Machine-learning estimates, not calculations

formula, functional, remark, work per unit area to separate the interface into two free surfaces [J m⁻²]
W5Si3-type V5Si3(100)/cubic CsF(100) interface, estimated r2SCAN+rVV10, this method failed a lab check: work of separation, 0.96
cubic LaMg(110)/hexagonal YSi2(11-20) interface, estimated r2SCAN+rVV10, -, 1.85
orthorhombic Sr2Nb2O7(010)/cubic Ca3SnO(110) interface, estimated r2SCAN+rVV10, -, 1.17
cubic ZnSe(110)/marcasite-type OsSb2(101) interface, estimated r2SCAN+rVV10, -, 0.84
Fm-3m Ag(100) on Pm-3m TaIr3(100), estimated r2SCAN+rVV10, -, 3.51
hexagonal Hf(0001)/tetragonal NbAs(001) interface, estimated r2SCAN+rVV10, -, 4.48
P41212 Ti5Si4(001) on P6/mmm VB2(10-12), estimated r2SCAN+rVV10, -, 4.11
orthorhombic NiSi(011)/cubic ZrRu(111) interface, estimated r2SCAN+rVV10, -, 4.67
orthorhombic V6Si5(011)/orthorhombic PtGe2(101) interface, estimated r2SCAN+rVV10, -, 2.54
CaF2-type NiSi2(110)/MgCu2-type HfMo2(110) interface, estimated r2SCAN+rVV10, -, 4.22
orthorhombic Zr3AlN(001)/hexagonal VB2(10-11) interface, estimated r2SCAN+rVV10, -, 3.33
cubic CdS(110)/cubic Na2Se(111) interface, estimated r2SCAN+rVV10, -, 0.43